# Approximate values from a learned model (not first-principles results)

When Hf8 Ru2 Y1(101) (space group Imm2, orthorhombic) is calculated with ML-r²SCAN, the electron work function is 3.51 eV.
We ran ML-r²SCAN on Ca1 Ni1 Si3(31-6) (space group C2/m, monoclinic) and found that its electron work function is 3.91 eV.
When Al16 Mg3 Sc4(110) (space group P4/mmm, tetragonal) is calculated with ML-r²SCAN, the electron work function is 3.98 eV.
When Al1 Cu2 Y6(001) (space group Immm, orthorhombic) is calculated with ML-r²SCAN, the electron work function is 3.11 eV.
We ran ML-r²SCAN on the (0001) surface of Cs9GeC42 (space group R-3) and found that its electron work function is 2.29 eV.
When the (001) surface of Zr2Fe2GeSn (space group Pmma) is calculated with ML-r²SCAN, the electron work function is 3.69 eV.
When the (331) surface of NbTaPt2 (space group Fm-3m) is calculated with ML-r2SCAN+rVV10, the electron work function is 4.56 eV.
When the (130) surface of Pu2ZrGaN (space group Cmcm) is calculated with ML-r²SCAN, the electron work function is 3.15 eV.
When Rh4 Sb2 Zn1(112) (space group P4/mmm, tetragonal) is calculated with ML-r²SCAN, the electron work function is 4.68 eV.
We ran ML-r2SCAN+rVV10 on the (001) surface of Ba5Pd4S2 (space group Immm) and found that its electron work function is 2.01 eV.
We ran ML-r²SCAN on Mg4 Ni6 Sc6 Y13(12-31) (space group P-6, hexagonal) and found that its electron work function is 3.22 eV.
When Ni5 Pb3(011) (space group P2/c, monoclinic) is calculated with ML-r²SCAN, the electron work function is 4.11 eV.